Surrogate-model predictions for possibly hypothetical materials (not first-principles results)

| Crystal | Symmetry | System | Functional | Remark | Result |
|---|---|---|---|---|---|
| GaNi4La2Si3 | P-4m2 | (112) slab | ML-RPBE | - | adsorption energy of atomic hydrogen at the GGA-RPBE level -0.48 eV |
| Ni2ScGeSe4 | P1 | - | ML-DFT (r2SCAN) | - | ρ(300 K) 125 μΩ cm |
| PtSc2Si | P21/m | - | ML-DFT (r2SCAN) | - | modulus of rigidity 58 GPa |
| a-Ta17.3Zr8.2Sc6O68.6 | - | - | ML-r2SCAN+rVV10 | a learned potential made the glass | per-atom formation energy -3.33 eV atom⁻¹ |
| Re2P on a 6H-SiC(000-1) substrate | - | - | ML-r2SCAN with HSE06 band edges | this method failed a lab check | n-type SBH 1.32 eV |
| a-Ho0.7Si0.3O1.65 on top of 4H-SiC | - | - | ML-r2SCAN with hybrid band edges | a learned potential made the glass; this method failed a lab check; 4f levels left out | conduction band step from 4H-SiC to Ho0.7Si0.3O1.65 1.02 eV |
| P4/nmm Ta2Se(001) on Fm-3m Th(111), fit 2 | - | - | ML-r2SCAN+rVV10 | this method failed a lab check | W_sep 1.36 J m-2 |
| GaSnKO4 | R-3 | - | ML-r2SCAN+U | - | effective mass of electrons 0.43 m_0 |